Machine-learning estimates, not calculations

According to ML-estimated r2SCAN+rVV10, I4/m Nb5Te4(110) on R-3m Y2C(0001) has a work of interfacial separation of 1.71 J m-2.
According to ML-estimated r2SCAN+rVV10, the Ag(001)–CaSnO<sub>3</sub>(001) (orthorhombic perovskite type) interface (remark: this method failed a lab check: a work of adhesion's change between two substrates) has a work of separation (WoS) of 1.04 J m-2.
According to ML-estimated r2SCAN+rVV10, Fm-3m Pd(110) on Pbcn W2C(010) has a work of interfacial separation of 4.55 J m-2.
At the ML-estimated r2SCAN+rVV10 level, HfN(100) on YbIn(110) shows a work of interfacial separation of 1.97 J m-2.
At the ML-estimated r2SCAN+rVV10 level, Ir<sub>3</sub>Si<sub>4</sub>(100) on cubic ZnS(100) (remark: this method failed a lab check: work of separation) shows a work of interfacial separation of 1.35 J m-2.
At the ML-estimated r2SCAN+rVV10 level, the CoAl(110)–Sc-terminated ScB<sub>2</sub>(0001) (aluminium diboride type) interface (remark: this method has passed no lab check, and failed one on pairs that react) shows a work of separation (WoS) of 3.68 J m-2.
According to ML-estimated r2SCAN+rVV10, the Ru(0001)–Mo-terminated Mo<sub>3</sub>Si(001) (A15 type) interface (remark: this method has passed no lab check, and failed one on pairs that react) has a work of separation (WoS) of 4.43 J m-2.
At the ML-estimated r2SCAN+rVV10 level, Sc<sub>5</sub>Si<sub>3</sub>(10-10) on FeBO<sub>3</sub>(10-11) (remark: this method failed a lab check: work of separation) shows a work of interfacial separation of 2.97 J m-2.